Surrogate-model predictions

| crystal | theory | remark | ideal work of separation (W_sep) [J/m^2] |
|---|---|---|---|
| silver aluminum sulfide (110) covered by iridium oxide (100) | ML-estimated r²SCAN+rVV10 | this method failed a lab check: work of separation | 1.45 |
| P4/mmm TiAl(101) on Pm-3m KZnF3(100) | ML-estimated r²SCAN+rVV10 | this method failed a lab check: work of separation | 1.62 |
| lanthanum copper oxyselenide (101) covered by tungsten carbide (101̄0) | ML-estimated r²SCAN+rVV10 | this method failed a lab check: work of separation | 0.99 |
| CuAu₃(111) covered by silver(111) | ML-estimated r²SCAN+rVV10 | - | 2.47 |
| Pm-3n Cr3Si(100) on Fd-3m YPt2(110) | ML-estimated r²SCAN+rVV10 | - | 3.72 |
| Ga₂AsP(001) [zincblende (100)] covered by yttrium phosphide (100) | ML-estimated r²SCAN+rVV10 | this method failed a lab check: work of separation | 1.27 |
| magnesium sulfide (100) covered by vanadium(100) | ML-estimated r²SCAN+rVV10 | this method failed a lab check: work of separation | 1.46 |
| SrGa₄(101) covered by tungsten carbide (101̄1) | ML-estimated r²SCAN+rVV10 | - | 2.89 |
| lanthanum copper oxyselenide (101) covered by LuPd(111) | ML-estimated r²SCAN+rVV10 | this method failed a lab check: work of separation | 1.82 |
| thallium indium diselenide (100) covered by iridium(110) | ML-estimated r²SCAN+rVV10 | this method failed a lab check: work of separation | 1.84 |
| hexagonal niobium nitride (101̄0) covered by iridium oxide (110) | ML-estimated r²SCAN+rVV10 | - | 1.73 |
| Pnma CoB(210) on F-43m AlAs(110) | ML-estimated r²SCAN+rVV10 | this method failed a lab check: work of separation | 1.84 |